These calculated values have been blurred a little, so none is exact.

The approximate r²SCAN functional places the barrier to long-range migration in three dimensions for O migration by the interstitial mechanism in CoSi2 (Fm-3m, fluorite-type) at about 1.2 eV.
What does approximate HSE give for the binding energy of the complex (isolated defects minus complex) for Al_Ge⁻ + Hᵢ⁺ ⇌ (Al_Ge-Hᵢ)⁰ of a defect pair of a hydrogen interstitial and aluminum on a lattice site in germanium (Ge)? 0.93 eV.
The table lists the approximate HSE binding energy of the complex (isolated defects minus complex) for Hf_Si⁰ + V_Si⁰ ⇌ (Hf_Si-V_Si)⁰ for Hf on Si's site next to a vacancy of Si in α-quartz SiO2 (P3221) (remark: Hf_Si–v_Si can rearrange into a lower defect) as 2.3 eV.
The approximate r²SCAN upper limit of the migration energy for three-dimensional diffusion for germanium hopping between interstitial positions in titania (TiO₂) (P4₂/mnm, rutile, q = +4) (remark: The test that the top is a first-order saddle didn't settle) is about 0.58 eV.
With exchange and correlation described by approximate r2SCAN (Ansatz, on VASP's structure), the electron SBH shift for the B-on-Si defect in atomic layer 4 (site 3, next to 4 Si atoms) of the Si/amorphous Ti₀.₅₀Si₀.₅₀ junction, sample 6 is 0.56 eV.
For the E_seg (relative to bulk In₀.₅Al₀.₅P) for Ge in place of Al, Ga or In at the interface of In0.5Al0.5P on In0.5Ga0.5P(001) (1.55×10¹⁴ per cm²), the approximate r²SCAN value is 0.04 eV.
Next is sample 17 of the a-Ti₀.₅₀(Si,Ge)0.50/Si₀.₅Ge₀.₅ junction with Ga-for-Ge substitution in the amorphous layer (site 10, coordination shell of 8 Ti), where approximate HSE06+SOC puts the electron SBH shift at about -0.06 eV.
What does approximate r2SCAN (VASP, relaxed, spin orbit: False) give for the electron SBH shift of Sb for Ge in the film (site 20, with 7 Ti, 1 Ge and 1 Si as neighbours) at a contact of amorphous Ti0.50(Si,Ge)0.50 on Si0.5Ge0.5, wide sample 6? about -0.03 eV.
Here the electron SBH shift for sulfur substituted for germanium on the film side of the interface between amorphous Ti₀.₅₀(Si,Ge)0.50 and the Si₀.₅Ge₀.₅ substrate (sample 1, site 6, surrounded by 3 Ti and 4 Ge) is given by approximate r2SCAN (VASP, relaxed) as 0.2 eV.
The predicted conduction band discontinuity ΔEc (positive if higher in MoO₃) for MoO₃ (100) (Pnma)/Na₂PtO₂ (001) (Immm), using approximate r2SCAN+rVV10 with HSE06 band edges, is -1.63 eV.
At the approximate HSE level, the valence band discontinuity ΔEv (positive if higher in InAs) for the InAs/GaSb(001) interface is -0.40 eV.
